Values estimated by a neural network for possibly hypothetical materials.

compound  symmetry  system  functional  remark  result
Sb (0001) deposited on Hf-terminated SrHfO3 (010)  -  -  ML-r²SCAN+rVV10 with HSE06 band edges  -  electron barrier 3.4 eV
Al(001) on AlF3(11−20) (rhombohedral trifluoride structure)  -  -  ML-r²SCAN+rVV10  this method failed a lab check  work of separation 0.2 J/m²
C12H14O7  P21  -  ML-r²SCAN+rVV10  -  hole mass 12 m_e
NiIn2O5  No. 14  (001) surface plane, from the bulk band edges  ML-r²SCAN+U  -  ionization energy 6.8 eV
β-Al1.25Ga0.75O3/β-Al0.5Ga1.5O3 on β-Al0.75Ga1.25O3(−201)  -  -  an ML model of a dielectric-dependent hybrid + spin-orbit coupling  this method failed a lab check  hole barrier from the first layer into the second -0.3 eV
Zn-doped W at 500 K  -  -  ML-r2SCAN  -  free energy of segregation to grain boundaries -0.9 eV
dimanganese phosphide  No. 62  (011) surface plane  ML-r2SCAN  -  work function 4.1 eV
PtCu5Ga2  No. 55  (121) surface plane  ML-r2SCAN  -  work function 4.8 eV
CaY5Ga3  No. 193  -  ML-r2SCAN  -  energy of formation -0.5 eV/atom
BaWSi  P213  (210) surface  ML-r2SCAN  -  surface energy 0.8 J/m2
TaSi2B8Se16S3  No. 160  (01-12) surface plane  ML-RPBE  -  adsorption energy of Cl by RPBE -0.5 eV
In0.75Ga0.25As0.625Sb0.375–In0.875Ga0.125As heterointerface, (001) orientation, at the in-plane lattice constant of InP  -  -  ML-HSE06 + spin-orbit coupling  this method failed a lab check  electron barrier from the first layer into the second -0.2 eV
amorphous tantalum bismuth tellurium oxide (Bi/(Ta+Bi+Te) = 0.2, Te/(Ta+Bi+Te) = 0.1)  -  -  ML-r²SCAN with HSE06's shift  a learned potential made the glass; this method failed a lab check  estimated Tauc gap 4.3 eV
Ca2Li2O5  Pna21  (010) surface  ML-r²SCAN+U+rVV10  -  ionization energy 4.4 eV
ScTa3N6  C2  neutral N vacancy, N-rich  ML-r2SCAN  -  defect formation energy 2.2 eV
W4Fe5B6  P4/mbm  -  ML-r2SCAN  -  plasma frequency 2.6 eV